1. bct In, Pd at infinite dilution: ML-DFT-r2SCAN solution energy relative to the elemental solute -0.5 eV
2. fcc Au, W at infinite dilution: ML-DFT-r2SCAN solution energy relative to the elemental solute 2.4 eV